Estimated by a model fitted to DFT

Q: What does estimated r2SCAN+rVV10 give for the P2_1/m Ir4Si5(001)/Pm-3m MgAg(111) interface?
A: The work of separation (WoS) is 2.4 J/m².